Machine-learning estimates, not calculations

trigonal Ag2F(10-10)/orthorhombic CaB2O4(001) interface by ML-predicted r2SCAN+rVV10 (remark: this method failed a lab check: work of separation) → work of interfacial separation 0.63 J m⁻²
tetragonal Ti2N(110)/MAX-phase Zr2InN(0001) interface by ML-predicted r2SCAN+rVV10 → work of interfacial separation 3.23 J m⁻²
I-43m Pd16S7(110) on Pn-3m SiC2N4(110) by ML-predicted r2SCAN+rVV10 (remark: this method failed a lab check: work of separation) → work of interfacial separation 0.54 J m⁻²
I4/mmm TiGa3(001) on P-3c1 Mg4Nb2O9(0001) by ML-predicted r2SCAN+rVV10 (remark: this method failed a lab check: work of separation) → work of interfacial separation 0.84 J m⁻²
bcc Ra(110)/tetragonal TaO2(110) interface by ML-predicted r2SCAN+rVV10 → work of interfacial separation 1.3 J m⁻²
I4/mcm TiSb2(101) on I41/amd WB(001) by ML-predicted r2SCAN+rVV10 → work of interfacial separation 2.45 J m⁻²
P63/mmc Re(0001) on Pmn21 Cu2MgSiS4(010) by ML-predicted r2SCAN+rVV10 (remark: this method failed a lab check: work of separation) → work of interfacial separation 1.69 J m⁻²
C15 YNi2(110)/rhombohedral ZnTiO3(10-14) interface by ML-predicted r2SCAN+rVV10 (remark: this method failed a lab check: work of separation) → work of interfacial separation 2.58 J m⁻²